At the ML-r²SCAN level, a neutral O monovacancy in Ba₆Gd₆Si₂O₁₉ in C2/m (O-rich limit) shows a formation enthalpy of 6.23 eV.